Surrogate-model predictions

Task: estimate the surrogate r2SCAN+rVV10 result for Cmcm ScSi(010)/R-3c GaBO3(10-11) (remark: this method failed a lab check: work of separation).
Answer: work per unit area to separate the interface into two free surfaces 1.67 J/m2

Q: What does surrogate r2SCAN+rVV10 give for the ZrO2(111) (baddeleyite structure)/Be(0001) interface (remark: this method failed a lab check: a work of adhesion's change between two substrates)?
A: The reversible work per unit area to separate the interface into two free surfaces is 1.19 J/m2.

Q: What does surrogate r2SCAN+rVV10 give for Pm-3m TiRu(100)/P42/mnm RuO2(100)?
A: The work per unit area to separate the interface into two free surfaces is 5.74 J/m2.

Task: estimate the surrogate r2SCAN+rVV10 result for P63/mmc WS2(0001)/P63/mmc AgCoO2(0001).
Answer: work per unit area to separate the interface into two free surfaces 0.95 J/m2

Q: What does surrogate r2SCAN+rVV10 give for Pnnm CrB4(101)/Pm-3m TaIr3(100)?
A: The work per unit area to separate the interface into two free surfaces is 5.45 J/m2.

Q: What does surrogate r2SCAN+rVV10 give for P-43m Cu3NbSe4(100)/I-4 ZnGa2Se4(100)?
A: The work per unit area to separate the interface into two free surfaces is 0.41 J/m2.

Q: What does surrogate r2SCAN+rVV10 give for P21/m HfTe3(001)/C2/c ZrMo2O8(001) (remark: this method failed a lab check: work of separation)?
A: The work per unit area to separate the interface into two free surfaces is 0.36 J/m2.

Task: estimate the surrogate r2SCAN+rVV10 result for the TaN-terminated TaN(10−11) (tungsten carbide structure)/Ru(0001) interface (remark: this method has passed no lab check, and failed one on pairs that react).
Answer: reversible work per unit area to separate the interface into two free surfaces 4.13 J/m2